Within ML-r²SCAN+rVV10 with HSE06 band edges, 1L PtTe2/Rh(110) (remark: this method failed a lab check) is found to have an electron barrier of 1.03 eV.

monolayer WSi2N4 on Nb(110) was studied in ML-r²SCAN+rVV10 with HSE06 band edges (remark: this method failed a lab check), where its electron barrier equals 0.53 eV.

Within ML-r²SCAN+rVV10 with HSE06 band edges, 1L PdS2/Sn(101) (remark: this method failed a lab check) is found to have an electron barrier of 0.49 eV.

1L GeSe/Ca2N was studied in ML-r²SCAN+rVV10 with HSE06 band edges (remark: this method failed a lab check), where its electron barrier equals 0.83 eV.

Within ML-r²SCAN+rVV10 with HSE06 band edges, monolayer MoTe2 on Ti3C2Cl2 (remark: this method failed a lab check) is found to have an electron barrier of 0.88 eV.

1L WSi2N4/Td-WTe2 was studied in ML-r²SCAN+rVV10 with HSE06 band edges (remark: this method failed a lab check), where its electron barrier equals 1.58 eV.

Within ML-r²SCAN+rVV10 with HSE06 band edges, 1L HfS2/Cu(111) (remark: this method failed a lab check) is found to have an electron barrier of 0.25 eV.

Within ML-r²SCAN+rVV10 with HSE06 band edges, 1L BiOI/Ir(100) (remark: this method failed a lab check) is found to have an electron barrier of -0.34 eV.